Task: estimate the ML-HSE06 result for Ba3Li6V4P8O36 (P31m).
Answer: ε∞ 3.1

Q: What does ML-r2SCAN+U and HSE06 give for CsMn3O6 (C2/m)?
A: The ε∞ is 4.2.